At the ML-HSE06 with spin–orbit coupling level, the Ga$_{0.5}$In$_{0.5}$P/Al$_{0.875}$Ga$_{0.125}$As$_{0.6875}$Sb$_{0.3125}$ heterojunction, coherently strained to (110)-oriented InP (remark: this method failed a lab check) shows a VBO (first layer relative to the second layer) of -0.25 eV.

At the ML-r²SCAN level, the MgPd/Si(100) metal-semiconductor junction, with La segregation shows an interface energy E$_{int}$ of 0.25 J m⁻².

According to ML-HSE, the alpha-Hg$_2$Te$_2$O$_7$ (100) surface (from the bulk band edges) has an ionisation energy of 7.34 eV.

According to ML-r²SCAN, Pt$_3$GeO$_8$ (P$\bar{4}$3m) (remark: without LO-TO splitting) has a highest Γ-point phonon frequency of 730 cm⁻¹.

At the ML-r²SCAN level, a-SiO$_2$-SrO-Y$_2$O$_3$ (molar ratio 67.4:29:3.6) (remark: a learned potential made the glass) shows a formation energy of -3.12 eV/atom.

According to ML-r2SCAN+rVV10 with HSE06 band edges, Cu(111) on Si$_3$N$_4$(0001) (α-silicon nitride type) has an n-SBH of 3.98 eV.

At the ML-r²SCAN level, the CaPt$_3$P (110) surface (P4mm) shows an E$_{ads}$(O) from r2SCAN of -0.33 eV.

According to ML-r²SCAN, an Al$_3$Sc electrode on a-Al$_2$O$_3$ (remark: a learned potential made the glass) has a work of separation W$_{sep}$ without relaxation of 1.79 J m⁻².

According to ML-r2SCAN+rVV10, La2S (R-3m) has a Drude plasma frequency of 2.60 eV.

According to ML-rev-vdW-DF2, PtSbS (P2$_1$3) has a predicted E$_{gap}$ of 0.00 eV.

According to ML-r2SCAN with HSE06 band edges, Si on B's site in Ba2Mg(BO3)2 (R-3m) (remark: further charges may be stable) has an acceptor ionization energy (0/-1) of 3.55 eV.

At the ML-HSE06 with spin–orbit coupling level, Hg0.5625Zn0.375Mg0.0625S0.625Se0.125Te0.25/Si0.625Ge0.375 on InP(001) (remark: this method failed a lab check) shows a CBO (second layer relative to the first layer) of 0.26 eV.

At the ML-r2SCAN+rVV10 level, bilayer HfZrS$_6$ (remark: this method failed a lab check) shows a work of adhesion of 0.325 J m⁻².

At the ML-r2SCAN+rVV10 level, La3YCr4Se12 (I-43m) shows an average LTC at 300 K excluding isotope scattering, from r2SCAN Boltzmann transport calculations of 1.34 W/m-K.

At the ML-r2SCAN+rVV10 level, a-Al$_2$O$_3$-SiO$_2$-K$_2$O-Lu$_2$O$_3$ (molar ratio 59.5:27.6:9.5:3.4) (remark: a learned potential made the glass) shows an elastic modulus (E) of 102 GPa.

According to ML-r2SCAN+rVV10, Na$_2$MgBr$_4$ (Pbam) has an electron effective mass m* of 0.32 m_0.

According to ML-r2SCAN+rVV10 with HSE06 band edges, Pt(111) on wurtzite-structured BeO(10$\bar{1}$0) has an n-SBH of 6.16 eV.

At the ML-r2SCAN+rVV10 level, TlHgBrF2 (P-4m2) shows a m$_h$ of 1.46 m_0.

According to ML-HSE06 with spin–orbit coupling, the Al$_{0.8125}$In$_{0.1875}$N/Ga$_{0.625}$Al$_{0.375}$N heterojunction, coherently strained to (0001)-oriented Al$_{0.5}$Ga$_{0.5}$N (remark: this method failed a lab check) has a VBO (first layer relative to the second layer) of -0.01 eV.

At the ML-r²SCAN level, the ZnHfO$_3$ (0001) surface (R$\bar{3}$) shows an ionisation energy of 6.75 eV.

At the ML-r²SCAN level, Cs$_{10}$MoAs$_{14}$O$_2$S$_2$I$_2$ (P1) shows a formation energy per atom of -0.88 eV/atom.

According to ML-r²SCAN, Ho$_3$IrB$_7$ (Cmcm) has a bulk resistivity at room temperature of 74 μΩ-cm.

According to ML-r2SCAN+rVV10, Fm-3m NbC(100) on Imm2 Cu2GeTe3(010) (remark: this method failed a lab check) has an interfacial work of separation of 0.77 J m⁻².

At the ML-r²SCAN level, the (22-1) surface of YSm(CO3)2 (C2/c) shows a surface formation energy of 0.69 J m⁻².